Estimates from a network trained on simulations for known or invented materials (not first-principles results).

1. Zn2MoO5 (space group Ama2): ML-r²SCAN low-frequency dielectric constant 9.9
2. InxGa1−xAs (x = 0.4375)/Zn0.8125Mg0.1875S0.875Te0.125 heterojunction, pseudomorphic on In0.625Al0.375As(001): ML-HSE06 + SOC (remark: this method failed a lab check) conduction-band offset (Zn0.8125Mg0.1875S0.875Te0.125 minus In0.4375Ga0.5625As) 0.69 eV
3. hexagonal Ba3Fe2PtO9 (space group P63mc, no. 186), (11-20) facet, from the bulk band edges: ML-HSE ionization potential (IP) 6.08 eV
4. a-Ba0.57Li0.43Ox: ML-r²SCAN (remark: a learned potential made the glass) static relative permittivity 16.2
5. a-Si0.51La0.36Ti0.13Ox: ML-r2SCAN with HSE06's shift (remark: a learned potential made the glass; this method failed a lab check) predicted optical band gap Eg from the Tauc plot 4.64 eV
6. β-(AlxGa1−x)2O3 (x = 0.625)/β-(AlxGa1−x)2O3 (x = 0.75) heterojunction, pseudomorphic on β-Al0.25In0.5Ga1.25O3(010): an ML model of a dielectric-dependent hybrid + SOC (remark: this method failed a lab check) conduction-band offset (β-Al1.5Ga0.5O3 minus β-Al1.25Ga0.75O3) 0.17 eV
7. cubic BeTeS (space group F-43m, no. 216): ML-HSE predicted Eg 0.35 eV
8. two-layer Hf3RhTe8 slab: ML-r2SCAN+rVV10 (remark: this method failed a lab check) reversible work of separation per unit interface area 0.346 J/m²